Surrogate-model predictions

copper aluminum disulfide (101) (I$\bar{4}$2d) covered by lithium(110) (Im$\bar{3}$m); ML-r²SCAN+rVV10 (remark: this method failed a lab check: work of separation); work of separation: 1.44 J/m²